Surrogate-model predictions

| Compound | Theory | Work of separation [J/m²] |
|---|---|---|
| P63/mmc Co(0001) on Pa-3 PdSb2(111) | surrogate r2SCAN+rVV10 | 2.47 |